However they are worded, all statements below give machine-learned estimates of the named method's results, not calculations or measurements. Some random noise has been added.

Q: What is the ML-r2SCAN dopant segregation energy for the S_Si substitutional defect sitting between the Ta2B (relaxed from COD 1511330) film and the Si(001) surface (remark: an idealized interface)? A: -2.14 eV.
ML-r2SCAN puts the segregation energy (best interface site versus semiconductor bulk, negative values favour pile-up) for B at an interstitial site at the interface of Si(111) with an overlayer of Ir2Si (remark: an idealized interface) at -3.42 eV.
Note that the ML-r2SCAN dopant segregation energy for a single C interstitial at an interface site in the Nb5Si3/Ge(001) stack (remark: an idealized interface) is -3.2 eV.
The ML-r2SCAN prediction for the segregation energy (dopant energy at the best interface site minus that inside the semiconductor) of the Pd_i defect in the interfacial region of Re/Si(111) (remark: an idealized interface) is -1.91 eV.
Checked the ML-r2SCAN interface segregation energy (lowest-energy interface site minus semiconductor bulk site) for an interface between Ni3Ge (Cu3Au type) and Si(110) containing the Hf_i defect (remark: an idealized interface) and got -3.8 eV.
Within the ML-r2SCAN approximation, the best-site segregation energy (interface minus semiconductor interior) for an interstitial Mo atom at an interface site in the ScIr2/SiGe(110) stack (remark: an idealized interface) takes the value -1.2 eV.
The ML-r2SCAN number for the energy of segregation (dopant at the optimal interface site minus dopant in the semiconductor) of one Au atom in an interstitial position at the interface of Si(001) with an overlayer of amorphous Zn0.7Zr0.3O1.3 (remark: an idealized interface; a learned potential made the glass) is about -1.9 eV.
Within ML-r2SCAN, the minimum segregation energy (interface minus semiconductor interior, at the most favourable site) for a single Sn atom replacing Si at the ReSi (relaxed from COD 4124670)/SiGe(001) interface (remark: an idealized interface) comes to -0.16 eV.
Within ML-r2SCAN, the dopant segregation energy (best interface site relative to the semiconductor interior, negative if the interface is preferred) for an interstitial F atom in the interfacial region of Zn/Ge(001) (remark: an idealized interface) comes to about -1.48 eV.
Going by ML-r2SCAN, the segregation energy (negative when the best interface site is more stable than a site inside the semiconductor) for the ZrGe2 (C49)/SiGe(001) heterointerface hosting interstitial Pd (remark: an idealized interface) should be about -1.8 eV.
